Estimates, from a fitted model

# ML-estimated tensile modulus [GPa]; ML-estimated total thermal conductivity [W/(m K)]; ML-estimated volume per atom [Å^3]; ML-estimated Debye temperature [K]
MgSn2O5, 200, 9.7, 12.2, 507
Ge$_{0.74}$Si$_{2.26}$, 144, 54, 21, 516
Ti$_{0.9}$Cr$_{0.1}$, 104, 10.6, 17.0, 342
Y2Si2S7, 65, 1.90, 23, 316
Ti3SiGe2 (P63/mmc), 216, 9.2, 15.6, 522
YbYLuSi4BiO14, 168, 3.22, 12.9, 462
EuSnCdS$_4$ (Ama2), 49.3, 1.22, 25, 222
Fe$_{17}$B$_{10}$H$_{22}$, 217, 18.3, 6.8, 660
Fe$_{12}$O$_5$, 117, 10.2, 11.0, 330
Sn$_{0.9}$Pb$_{0.1}$, 48.2, 21.2, 28, 174
TaO$_{0.0198}$C$_{0.9702}$, 504, 54, 11.0, 591
Ta$_{0.54}$Al$_{0.128}$Zn$_{0.032}$Fe$_{0.3}$, 247, 9.6, 15.2, 338
Ti0.65V0.35C, 477, 27.0, 9.9, 895
Ge$_{0.96}$Ga$_{0.04}$Te, 54, 1.74, 27, 217
B10H8, 25.0, 7.5, 9.4, 427
Ta$_{0.22}$W$_{0.78}$C, 600, 58, 10.5, 627